{"formula": "Al₃MgLa₂", "sg": "R3̄m, No. 166", "xc": "ML-DFT (r2SCAN)", "reflectance at a wavelength of 450 nm [%]": 62.7}
{"formula": "Cu₅SiBi₄Pt₂", "sg": "I4/mmm, No. 139", "xc": "ML-DFT (r2SCAN)", "reflectance at a wavelength of 450 nm [%]": 62.7}
{"formula": "Pd₄YSi₆", "sg": "P6̄m2, No. 187", "xc": "ML-DFT (r2SCAN)", "reflectance at a wavelength of 450 nm [%]": 51.3}
{"formula": "GaNi₇As₂", "sg": "I4̄, No. 82", "xc": "ML-DFT (r2SCAN)", "reflectance at a wavelength of 450 nm [%]": 49.0}
{"formula": "In₉SiSe₆", "sg": "I4/m, No. 87", "xc": "ML-r2SCAN+rVV10", "reflectance at a wavelength of 450 nm [%]": 52.6}
{"formula": "Ga₁₇Ca₂", "sg": "Pmn2₁, No. 31", "xc": "ML-DFT (r2SCAN)", "reflectance at a wavelength of 450 nm [%]": 78.0}
{"formula": "Au₃Ni₂Zn₆Al₆Sr₄", "sg": "C2/m, No. 12", "xc": "ML-DFT (r2SCAN)", "reflectance at a wavelength of 450 nm [%]": 54.7}
{"formula": "PtNdGe", "sg": "Pnma, No. 62", "xc": "ML-DFT (r2SCAN)", "reflectance at a wavelength of 450 nm [%]": 40.0}
{"formula": "Rh₄Pd₃CaO₁₂", "sg": "Im3̄, No. 204", "xc": "ML-DFT (r2SCAN)", "reflectance at a wavelength of 450 nm [%]": 36.0}
{"formula": "Pd3RuCu2", "sg": "I4mm", "xc": "ML-DFT (r2SCAN)", "reflectance at a wavelength of 450 nm [%]": 65.8}
{"formula": "Al₂Ba₂Ge", "sg": "C2/m, No. 12", "xc": "ML-DFT (r2SCAN)", "reflectance at a wavelength of 450 nm [%]": 43.3}
{"formula": "Sn₄Pd₂Mn", "sg": "R3̄m, No. 166", "xc": "ML-DFT (r2SCAN)", "reflectance at a wavelength of 450 nm [%]": 61.3}
{"formula": "Ca₈Ti₄As₁₆Pd₃Pt₉", "sg": "P4̄m2, No. 115", "xc": "ML-DFT (r2SCAN)", "reflectance at a wavelength of 450 nm [%]": 42.7}
{"formula": "Zn₃GaSn₃GePt₁₉", "sg": "P6̄2m, No. 189", "xc": "ML-DFT (r2SCAN)", "reflectance at a wavelength of 450 nm [%]": 59.3}
{"formula": "Sc4Ge3", "sg": "I-43d", "xc": "ML-DFT (r2SCAN)", "reflectance at a wavelength of 450 nm [%]": 44.4}
{"formula": "Sc8Bi4PS3", "sg": "R-3m", "xc": "ML-DFT (r2SCAN)", "reflectance at a wavelength of 450 nm [%]": 40.5}
{"formula": "Sc₃Bi₃Sb₇Au₂", "sg": "Imm2, No. 44", "xc": "ML-r2SCAN+rVV10", "reflectance at a wavelength of 450 nm [%]": 62.4}
{"formula": "PtV₂Mg₂Hf₈", "sg": "R3̄m, No. 166", "xc": "ML-DFT (r2SCAN)", "reflectance at a wavelength of 450 nm [%]": 53.9}
{"formula": "Te₂Ag₁₇", "sg": "R3̄m, No. 166", "xc": "ML-DFT (r2SCAN)", "reflectance at a wavelength of 450 nm [%]": 55.2}
{"formula": "Au₇Ge", "sg": "Fm3̄m, No. 225", "xc": "ML-DFT (r2SCAN)", "reflectance at a wavelength of 450 nm [%]": 55.0}
{"formula": "In₆Ca₅", "sg": "P6̄m2, No. 187", "xc": "ML-DFT (r2SCAN)", "reflectance at a wavelength of 450 nm [%]": 56.8}
{"formula": "Au₃Ag₂Pd₄", "sg": "C2/m, No. 12", "xc": "ML-DFT (r2SCAN)", "reflectance at a wavelength of 450 nm [%]": 52.6}
{"formula": "Au₅In₂Sr₅", "sg": "C2/m, No. 12", "xc": "ML-DFT (r2SCAN)", "reflectance at a wavelength of 450 nm [%]": 50.5}
{"formula": "Au₁₀AgCu₁₀Mn₂Y₃", "sg": "R3̄m, No. 166", "xc": "ML-DFT (r2SCAN)", "reflectance at a wavelength of 450 nm [%]": 51.1}
{"formula": "TaNb8Cr3Ge24", "sg": "C2/m", "xc": "ML-r2SCAN+rVV10", "reflectance at a wavelength of 450 nm [%]": 54.4}
{"formula": "Pt₂Pd₁₀La", "sg": "Fmmm, No. 69", "xc": "ML-DFT (r2SCAN)", "reflectance at a wavelength of 450 nm [%]": 56.6}
{"formula": "Pd₅Si₇", "sg": "I4mm, No. 107", "xc": "ML-DFT (r2SCAN)", "reflectance at a wavelength of 450 nm [%]": 51.0}
{"formula": "Au₄Ir₃Ca₂", "sg": "Fmmm, No. 69", "xc": "ML-DFT (r2SCAN)", "reflectance at a wavelength of 450 nm [%]": 56.5}
{"formula": "YMnPtGe₂", "sg": "I4̄m2, No. 119", "xc": "ML-DFT (r2SCAN)", "reflectance at a wavelength of 450 nm [%]": 46.2}
{"formula": "SnMg₂Y₃", "sg": "P3̄m1, No. 164", "xc": "ML-DFT (r2SCAN)", "reflectance at a wavelength of 450 nm [%]": 52.3}
{"formula": "Zr₃Sc₃Ge₂B", "sg": "P6̄2m, No. 189", "xc": "ML-DFT (r2SCAN)", "reflectance at a wavelength of 450 nm [%]": 42.0}
{"formula": "Al₆Ga₂La", "sg": "P4/mmm, No. 123", "xc": "ML-DFT (r2SCAN)", "reflectance at a wavelength of 450 nm [%]": 74.9}